Compound & Space group & Case & Theory & Remark & Acceptor ionization energy (0/-1) [eV] \\
\hline
Al2SiO5 & Pnma, #62 & substitutional N impurity at the O site & ML-r2SCAN with HSE06 band edges & further charges may be stable & 3.03 \\